ML estimates for materials that may not exist (not simulated directly):

Within ML-DFT (r2SCAN), ScInTeO₆ [P312, trigonal] is found to have a hole effective mass in the ab plane of 7 m0.
SrZnAsH [P4/nmm, tetragonal] was studied in ML-DFT (r2SCAN), where its hole effective mass in the ab plane equals 0.4 m0.
Within ML-r²SCAN+rVV10, Na₂HgCoCl₆ [I4/mmm, tetragonal] is found to have a hole effective mass in the ab plane of 2.0 m0.
MnZnSn₂Bi₄S₁₂ [R3, rhombohedral] was studied in ML-DFT (r2SCAN), where its hole effective mass in the ab plane equals 2.5 m0.
Within ML-r²SCAN+rVV10, Sr₃Mg₂Cu₂Sb₄ [P3̄m1, trigonal] is found to have a hole effective mass in the ab plane of 0.16 m0.
Within ML-r²SCAN+rVV10, RbAgMgTe₂ [I4̄m2, tetragonal] is found to have a hole effective mass in the ab plane of 0.9 m0.
Cs2Ge2Se5 [P4/ncc] was studied in ML-r²SCAN+rVV10, where its hole effective mass in the ab plane equals 4 m0.
Within ML-r²SCAN+rVV10, FrAtCl₂ [R3̄m, rhombohedral] is found to have a hole effective mass in the ab plane of 2.1 m0.
Ba₃SrRe₂N₆ [P3̄m1, trigonal] was studied in ML-DFT (r2SCAN), where its hole effective mass in the ab plane equals 1.8 m0.
RbEuBr₃ [I4/mcm, tetragonal] was studied in ML-r²SCAN+rVV10, where its hole effective mass in the ab plane equals 26 m0.
Within ML-r²SCAN+U, Cs₂KMo₃F₁₂ [R3̄m, rhombohedral] is found to have a hole effective mass in the ab plane of 3 m0.
Within ML-DFT (r2SCAN), NiMoO₄ [I4₁md, tetragonal] is found to have a hole effective mass in the ab plane of 2.0 m0.
Within ML-r²SCAN+U+rVV10, Li₁₆Nb₃V₂Fe₃Cl₄₄ [P4/mmm, tetragonal] is found to have a hole effective mass in the ab plane of 9 m0.
Ca₂RuO₆ [P4₂/mnm, tetragonal] was studied in ML-DFT (r2SCAN), where its hole effective mass in the ab plane equals 2.7 m0.
ScGaHfO₅ [I4/mmm, tetragonal] was studied in ML-DFT (r2SCAN), where its hole effective mass in the ab plane equals 2.3 m0.
Within ML-r²SCAN+U, NbNiAtO₆ [P3̄1c, trigonal] is found to have a hole effective mass in the ab plane of 1.3 m0.